# Surrogate-model predictions for known or invented materials

Calculations on RbPrZnSe3 (Cmcm, #63) with ML-DFT-r2SCAN yield a high-frequency relative permittivity of 5.1.